Surrogate-model predictions

formula & functional & remark & work per unit area to separate the interface into two free surfaces [J m⁻²] \\
\hline
InSiTe3(0001) covered by Ag(111) & estimated r2SCAN+rVV10 & this method failed a lab check: work of separation & 0.8 \\
PdSi(101) covered by Ag(111) & estimated r2SCAN+rVV10 & - & 2.1 \\
HoTl(111) covered by Ta3B2(111) & estimated r2SCAN+rVV10 & - & 3.3 \\
Ag2BaSnSe4(010) covered by RbTmS2(0001) & estimated r2SCAN+rVV10 & - & 0.3 \\